Task: estimate the ML-r2SCAN+rVV10 result for the 1L-ZrS3/V(110) interface.
Answer: ideal work of separation (unrelaxed) 6.0 J m-2